Predictions of a model fitted to DFT for materials that may not exist.

Compound & Symmetry & Case & Method & Remark & Result \\
\hline
disilicon tritelluride & P$\bar{3}$1m, no. 162 & - & ML-DFT (r2SCAN) & - & shear modulus G 11.4 GPa \\
amorphous Sb25As6S61Se8 & - & - & ML-r2SCAN with HSE06's shift & a learned potential made the glass; this method failed a lab check & estimated Tauc band gap 1.70 eV \\
FeCdCa$_{2}$Ge$_{4}$O$_{12}$ & C2, no. 5 & - & ML-hybrid DFT (HSE06) & - & optical permittivity ε$_{opt}$ 3.38 \\
PtLaSi & Pnma, no. 62 & (1 0 1)-oriented surface & an ML model of the study of adsorption in HSE06+D4 (starting from r2SCAN's structures) & - & HSE06+D4 adsorption energy of hydrogen -0.62 eV \\
LuTaO4 & P2/c & - & ML-r2SCANh & - & static dielectric constant κ 16.7 \\
C$_{18}$H$_{20}$CuN$_{6}$O$_{10}$ & P$\bar{1}$, no. 2 & - & ML-r2SCAN+rVV10 & - & conduction-band effective mass 20.8 m_e \\
SrNi3Ga2 & P6/mmm & - & ML-DFT (r2SCAN) & - & formation energy from the elements -0.39 eV/atom \\
In$_{2}$AsP(001) covered by Au$_{5}$Sn & - & - & ML-DFT (r2SCAN) & - & interface energy 0.27 J/m² \\
Au$_{2}$ZnAlNbZr$_{2}$ & P1, no. 1 & - & ML-DFT (r2SCAN) & - & compression modulus 141 GPa \\
Ba2LuNpO6 & Fm-3m & - & ML-DFT (r2SCAN) & - & shear modulus G 70 GPa \\
InMn$_{2}$SbSe$_{4}$ & P1, no. 1 & - & ML-hybrid DFT (HSE06) & - & estimated band gap 1.36 eV \\
V$_{2}$NS & P6$_{3}$/mmc, no. 194 & (10$\bar{1}$6)-oriented surface & ML-DFT (r2SCAN) & - & work function Φ 3.86 eV \\
Ni$_{2}$CaTl$_{3}$F$_{9}$ & P$\bar{3}$m1, no. 164 & - & ML-r2SCAN+U & - & estimated band gap 4.40 eV \\
GaPdSr & P3m1, no. 156 & - & ML-DFT (r2SCAN) & - & estimated band gap 0.00 eV \\
tetragonal Ba$_{2}$ZrO$_{4}$(001)/tetragonal BiOBr(001) heterojunction & - & - & ML-r2SCAN+rVV10 with HSE06 band edges & - & VBM of Ba$_{2}$ZrO$_{4}$ relative to BiOBr 2.33 eV \\
MgBa$_{4}$Si$_{2}$N$_{6}$ & Fddd, no. 70 & strontium substituting for silicon (SrSi) & ML-hybrid DFT (HSE06) & further charges may be stable & (0/-1) charge transition level above the VBM 1.03 eV \\